# Properties predicted by machine learning for possibly hypothetical materials (not simulated directly)

(010)-oriented Ag$_{2}$TeSe$_{3}$ surface (Cmc2$_{1}$), from the bulk band edges / ML-HSE06 hybrid DFT / valence band maximum below the vacuum level 5.76 eV
(100)-oriented Ti$_{3}$Sn$_{2}$O$_{8}$ surface (P-1), from the bulk band edges / ML-r2SCAN meta-GGA / valence band maximum below the vacuum level 5.07 eV
(22-1)-oriented Be$_{3}$(PO$_{4}$)$_{2}$ surface (C2/c), from the bulk band edges / ML-r2SCAN meta-GGA / valence band maximum below the vacuum level 8.84 eV
(100)-oriented RaIn$_{2}$F$_{8}$ surface (C2/m), from the bulk band edges / ML-r2SCAN meta-GGA / valence band maximum below the vacuum level 9.45 eV
(010)-oriented CaSrSnSe$_{4}$ surface (Ama2), from the bulk band edges / ML-r²SCAN+rVV10 / valence band maximum below the vacuum level 4.79 eV
(101)-oriented Ag$_{5}$(AsO$_{4}$)Se surface (P4/nmm), from the bulk band edges / ML-HSE06 hybrid DFT / valence band maximum below the vacuum level 6.06 eV
(20-1)-oriented Tb$_{3}$Bi$_{2}$O$_{8}$At surface (C2/c), from the bulk band edges / ML-r2SCAN meta-GGA (remark: 4f levels left out) / valence band maximum below the vacuum level 5.15 eV
(111)-oriented Rb$_{3}$MnN$_{3}$ surface (Cmcm), from the bulk band edges / ML-HSE06 hybrid DFT / valence band maximum below the vacuum level 2.20 eV
(101)-oriented BaYNiO$_{4}$ surface (P2$_{1}$/m), from the bulk band edges / ML-r²SCAN+U / valence band maximum below the vacuum level 4.00 eV
CuCd4O5 (C2/c), (110) surface, from the bulk band edges / ML-HSE06 hybrid DFT / valence band maximum below the vacuum level 5.73 eV
(10-14)-oriented K$_{2}$MnTeO$_{6}$ surface (R-3m), from the bulk band edges / ML-r2SCAN meta-GGA / valence band maximum below the vacuum level 5.44 eV
(112)-oriented Fr$_{6}$CoSe$_{4}$ surface (I-4m2), from the bulk band edges / ML-HSE06 hybrid DFT / valence band maximum below the vacuum level 3.03 eV
(001)-oriented Na$_{3}$V$_{5}$O$_{14}$ surface (P-1), from the bulk band edges / ML-HSE06 hybrid DFT / valence band maximum below the vacuum level 7.89 eV
(100)-oriented Ta$_{2}$VO$_{6}$ surface (P4$_{2}$/mnm), from the bulk band edges / ML-HSE06 hybrid DFT / valence band maximum below the vacuum level 6.02 eV
(10-10)-oriented K$_{6}$CoS$_{4}$ surface (P6$_{3}$mc), from the bulk band edges / ML-HSE06 hybrid DFT / valence band maximum below the vacuum level 2.87 eV
(12-32)-oriented Li$_{6}$PbCd$_{2}$O$_{6}$ surface (R-3), from the bulk band edges / ML-HSE06 hybrid DFT / valence band maximum below the vacuum level 4.65 eV